Estimates, from a fitted model

For each compound: ML-estimated linear thermal expansivity [ppm/°C]; ML-estimated melting point [K]; ML-estimated ΔH_f [eV/atom]
Cu2Co2O7 | 9.2, 970, -0.79
Os0.8Ta0.2C4O4 | 12.5, 830, -0.75
AlH6LiSr | 15.7, 930, -0.38
CsTiSbS5 | 19.5, 970, -1.00
Ni0.32Zn0.68O | 11.7, 1900, -1.61
NaTbGeS4 | 14.2, 1200, -1.40
LiTbSe2 | 17.8, 1700, -1.91
Rb2HgSe2 | 27.6, 900, -0.97
HfI2O | 17.7, 1300, -2.03
Ca0.99Ba0.01O | 12.9, 3000, -3.29
Nb3Rh0.46Au0.54 [Pm-3n] | 7.7, 1900, -0.21
V0.8Mo0.2 | 8.2, 2000, -0.06
C4Ho2Mn [Ibam] | 8.7, 2000, -0.38
MnGd2O4 | 8.9, 2100, -3.31
Ba3MnCr6CoO24 | 13.3, 1100, -2.10
Ca2AlBaF9 | 18.3, 1200, -4.15
Mo0.99W0.01 | 5.1, 2900, -0.03
ZrW3S10 | 6.7, 1300, -0.79
ZnS0.01Se0.99 | 7.8, 1800, -0.86
FeAlNiCr | 13.8, 1600, -0.19
Ca3(LaS3)2 | 12.3, 1900, -2.41
Fe4GeO8 | 8.3, 1600, -1.73
Dy0.04Tb1.96O3 | 8.5, 2500, -3.85
Sr(PF6)F | 22.3, 670, -3.35